## Rh5Si4Sr2 (No. 69)
ML-r2SCAN results
interband part of Im ε(ω) at a photon energy of 1.5 eV: 16

## Rh6Sn2N (Fm-3m)
ML-r2SCAN results
interband part of Im ε(ω) at a photon energy of 1.5 eV: 40

## SrSi2Bi2Ru2Rh2Au (P3m1)
ML-r2SCAN results
interband part of Im ε(ω) at a photon energy of 1.5 eV: 20

## Hf2Re3Ta (No. 99)
ML-r2SCAN results
interband part of Im ε(ω) at a photon energy of 1.5 eV: 22

## AlFeGaIrTi4 (No. 166)
ML-r2SCAN results
interband part of Im ε(ω) at a photon energy of 1.5 eV: 28

## SrSn2Ga4Cu (R-3m)
ML-r2SCAN results
interband part of Im ε(ω) at a photon energy of 1.5 eV: 34

## Ag2Au2Ni (No. 12)
ML-r2SCAN results
interband part of Im ε(ω) at a photon energy of 1.5 eV: 20

## Au3FeLa2Sb4 (No. 115)
ML-r2SCAN results
interband part of Im ε(ω) at a photon energy of 1.5 eV: 25

## Al8CrGa3Mo3Rh (No. 123)
ML-r2SCAN results
interband part of Im ε(ω) at a photon energy of 1.5 eV: 24

## CoGa4Rh5 (No. 123)
ML-r2SCAN results
interband part of Im ε(ω) at a photon energy of 1.5 eV: 23

## AlNi9Si2 (No. 21)
ML-r2SCAN results
interband part of Im ε(ω) at a photon energy of 1.5 eV: 42

## AlHfRhZn (No. 123)
ML-r2SCAN results
interband part of Im ε(ω) at a photon energy of 1.5 eV: 32

## Pd2Pt9Ti (No. 123)
ML-r2SCAN results
interband part of Im ε(ω) at a photon energy of 1.5 eV: 42

## Cr5CuS8 (No. 160)
ML-r2SCAN results
interband part of Im ε(ω) at a photon energy of 1.5 eV: 4.1

## AgPd2Tl5 (No. 14)
ML-r2SCAN results
interband part of Im ε(ω) at a photon energy of 1.5 eV: 29

## GaSn6Sr3Zn2 (No. 13)
ML-r2SCAN results
interband part of Im ε(ω) at a photon energy of 1.5 eV: 24

## Al2Fe5Mn5Sn2Ta2 (No. 139)
ML-r2SCAN results
interband part of Im ε(ω) at a photon energy of 1.5 eV: 28

## AgNi4S (No. 129)
ML-r2SCAN results
interband part of Im ε(ω) at a photon energy of 1.5 eV: 25

## MgV6Nb5 (Pmn21)
ML-r2SCAN results
interband part of Im ε(ω) at a photon energy of 1.5 eV: 33

## CoIr5MnV (No. 123)
ML-r2SCAN results
interband part of Im ε(ω) at a photon energy of 1.5 eV: 50

## TaOsIrZn (P42/mmc)
ML-r2SCAN results
interband part of Im ε(ω) at a photon energy of 1.5 eV: 23

## Sr2Pd3Sn4 (R-3c)
ML-r2SCAN results
interband part of Im ε(ω) at a photon energy of 1.5 eV: 23

## In3Mg3Sr (No. 176)
ML-r2SCAN results
interband part of Im ε(ω) at a photon energy of 1.5 eV: 38

## La3Pt2Au4 (C2/m)
ML-r2SCAN results
interband part of Im ε(ω) at a photon energy of 1.5 eV: 14

## CaIr5W4 (No. 123)
ML-r2SCAN results
interband part of Im ε(ω) at a photon energy of 1.5 eV: 28

## AlBCoPt2 (No. 59)
ML-r2SCAN results
interband part of Im ε(ω) at a photon energy of 1.5 eV: 24

## InNiY (No. 63)
ML-r2SCAN results
interband part of Im ε(ω) at a photon energy of 1.5 eV: 22

## Cu2Ni3Y5Zn2 (No. 216)
ML-r2SCAN results
interband part of Im ε(ω) at a photon energy of 1.5 eV: 24

## Ca4Cr3H12 (No. 229)
ML-r2SCAN results
interband part of Im ε(ω) at a photon energy of 1.5 eV: 2.7

## La10Zr2Ga8Si2Pd3 (Cm)
ML-r2SCAN results
interband part of Im ε(ω) at a photon energy of 1.5 eV: 29

## AgGa2Ge6Zn3 (No. 225)
ML-r2SCAN results
interband part of Im ε(ω) at a photon energy of 1.5 eV: 40

## Rh6Sn5In (Immm)
ML-r2SCAN results
interband part of Im ε(ω) at a photon energy of 1.5 eV: 16